Surrogate-model predictions

surrogate HSE gives the silicon–boron complex (Si$_\text{C}$–B$_\text{C}$) in cubic diamond (C) a binding energy (positive if they attract) (Fermi level at mid-gap) of -1.37 eV.
ML-estimated HSE predicts that the hydrogen–carbon complex (H$_\text{i}$–C$_\text{i}$) in antiferrodistortive SrTiO$_{3}$ has a binding energy (positive if they attract) (Fermi level at the conduction band's bottom) of 0.61 eV.
ML-estimated HSE gives F on N's site next to N on B's site in h-BN [P63/mmc] a binding energy (positive if they attract) (F_N(-1) + N_B(-1) → F_N–N_B(-2)) of 3.79 eV.
ML-estimated HSE predicts that a vacancy of N next to interstitial Ga in wurtzite GaN [P63mc] has a binding energy (positive if they attract) (Fermi level at the conduction band's bottom) of 3.41 eV.
estimated HSE predicts that the hydrogen–sodium complex (H$_\text{i}$–Na$_\text{Zr}$) in m-ZrO$_{2}$ has a binding energy (positive if they attract) (between neutral defects) of 5.61 eV.
ML-HSE gives the vacancy–indium complex (v$_\text{Si}$–In$_\text{C}$) in 4H-SiC [#186] a binding energy (positive if they attract) (In_C(-1) + v_Si(-2) → In_C–v_Si(-3)) of 3.07 eV.
estimated HSE gives Sn on Al's site next to a vacancy of O in α-Al2O3 [R-3c] a binding energy (positive if they attract) (Sn_Al(+1) + v_O(+2) → Sn_Al–v_O(+3)) of -0.83 eV.
estimated HSE predicts that the oxygen–iodine complex (O$_\text{Si}$–I$_\text{Si}$) in zinc-blende SiGe [#216] (an ordered alloy) has a binding energy (positive if they attract) (between neutral defects) of 1.12 eV.
ML-HSE predicts that the sulfur–lithium complex (S$_\text{O}$–Li$_\text{Be}$) in alpha-BeO has a binding energy (positive if they attract) (Li_Be(-1) + S_O(0) → Li_Be–S_O(-1)) of 0.03 eV.
ML-HSE predicts that Hf on Si's site next to Re on Si's site in alpha-quartz SiO2 [P3221] has a binding energy (positive if they attract) (Hf_Si(0) + Re_Si(-1) → Hf_Si–Re_Si(-1)) of 0.74 eV.
ML-predicted HSE predicts that the chromium–tellurium complex (Cr$_\text{i}$–Te$_\text{O}$) in baddeleyite-type HfO$_{2}$ has a binding energy (positive if they attract) (Te_O(0) + Cr_i(+2) → Te_O–Cr_i(+2)) of 0.77 eV.
ML-predicted HSE predicts that the beryllium–boron complex (Be$_\text{i}$–B$_\text{La}$) in rhombohedral LaAlO$_{3}$ has a binding energy (positive if they attract) (B_La(-3) + Be_i(0) → B_La–Be_i(-3)) of 3.14 eV.
estimated HSE gives Cl on As's site next to Hf on Ga's site in CuAu-I ordered InGaAs2 [P-4m2] (an ordered alloy) a binding energy (positive if they attract) (between neutral defects) of 0.44 eV.
ML-predicted HSE gives Be on Hf's site next to C on Si's site in HfSiO4 [I41/amd] a binding energy (positive if they attract) (Be_Hf(-2) + C_Si(-2) → Be_Hf–C_Si(-4)) of -0.84 eV.
ML-predicted HSE gives the vacancy–indium complex (v$_\text{Cu}$–In$_\text{Cu}$) in cuprite Cu$_{2}$O a binding energy (positive if they attract) (Fermi level at the conduction band's bottom) of 0.2 eV.
surrogate HSE predicts that the vacancy–boron complex (v$_\text{P}$–B$_\text{In}$) in zinc-blende InP [#216] has a binding energy (positive if they attract) (B_In(0) + v_P(-1) → B_In–v_P(-1)) of -0.11 eV.